Machine-learning estimates, not calculations

Q: What does ML-r²SCAN+rVV10 give for NdRhO<sub>3</sub> (100) on top of TlInSe<sub>2</sub> (110)?
A: The ideal work of separation is 1.18 J m⁻².

Task: estimate the ML-r²SCAN+rVV10 result for TiN (100) on top of BaAg<sub>5</sub> (10-10).
Answer: ideal work of separation 1.15 J m⁻²

Q: What does ML-r²SCAN+rVV10 give for Pm-3n V3Si(110) on Fm-3m Ag(110)?
A: The ideal work of separation is 3.02 J m⁻².

Task: estimate the ML-r²SCAN+rVV10 result for Hf (10-10) on top of NdSb (100).
Answer: ideal work of separation 2.03 J m⁻²

Q: What does ML-r²SCAN+rVV10 give for Fe (110) in contact with W<sub>5</sub>Si<sub>3</sub> (101) (remark: this method has passed no lab check, and failed one on pairs that react)?
A: The ideal work of separation is 4.61 J m⁻².

Task: estimate the ML-r²SCAN+rVV10 result for Zr<sub>2</sub>InN (0001) on top of Mo<sub>5</sub>Ge<sub>3</sub> (101).
Answer: ideal work of separation 4.11 J m⁻²

Q: What does ML-r²SCAN+rVV10 give for HoHg (100) on top of Mg (0001)?
A: The ideal work of separation is 1.72 J m⁻².

Task: estimate the ML-r²SCAN+rVV10 result for Hf (10-10) on top of Pt<sub>2</sub>Si (101).
Answer: ideal work of separation 4.2 J m⁻²

Task: estimate the ML-r²SCAN+rVV10 result for InBr (010) on top of PbS (110).
Answer: ideal work of separation 0.42 J m⁻²

Q: What does ML-r²SCAN+rVV10 give for ZrRu (100) on top of LaRh<sub>2</sub> (111)?
A: The ideal work of separation is 3.16 J m⁻².

Task: estimate the ML-r²SCAN+rVV10 result for PdCoO<sub>2</sub> (0001) on top of trigonal GeO<sub>2</sub> (10-10) (remark: this method failed a lab check: work of separation).
Answer: ideal work of separation 3.84 J m⁻²

Task: estimate the ML-r²SCAN+rVV10 result for Ti<sub>9</sub>Se<sub>2</sub> (010) on top of AgYTe<sub>2</sub> (001) (remark: this method failed a lab check: work of separation).
Answer: ideal work of separation 1.03 J m⁻²

Task: estimate the ML-r²SCAN+rVV10 result for P63/mmc Be(10-10) on R-3m PdCoO2(0001).
Answer: ideal work of separation 5.45 J m⁻²

Q: What does ML-r²SCAN+rVV10 give for LaOCl (001) on top of MgSb<sub>2</sub>O<sub>6</sub> (001)?
A: The ideal work of separation is 0.55 J m⁻².

Task: estimate the ML-r²SCAN+rVV10 result for Ti<sub>3</sub>B<sub>4</sub> (001) on top of Ni<sub>3</sub>B (010).
Answer: ideal work of separation 5.05 J m⁻²

Q: What does ML-r²SCAN+rVV10 give for Pm-3m MgAu(110) on P63/mmc Er(10-11)?
A: The ideal work of separation is 2.34 J m⁻².